ML-r2SCAN gives amorphous Al46Ti37Zr10K7 oxide (remark: a learned potential made the glass) an ε(0) of 15.3.